According to ML-r2SCAN with HSE06 band edges, a CoSi<sub>2</sub>/diamond(110) Schottky contact (remark: this method failed a lab check) has an n-type Schottky barrier height of 4.4 eV.
According to ML-r2SCAN with HSE06 band edges, a VSn<sub>2</sub>/c-BN(110) Schottky contact (remark: this method failed a lab check) has an n-type Schottky barrier height of 2.6 eV.
According to ML-r2SCAN with HSE06 band edges, a Ta<sub>5</sub>B<sub>6</sub>/4H-SiC(0001) Schottky contact (remark: this method failed a lab check) has an n-type Schottky barrier height of 1.1 eV.
According to ML-r2SCAN with HSE06 band edges, a TaNi<sub>3</sub>/CdZnTe<sub>2</sub>(110) Schottky contact (remark: this method failed a lab check) has an n-type Schottky barrier height of 0.5 eV.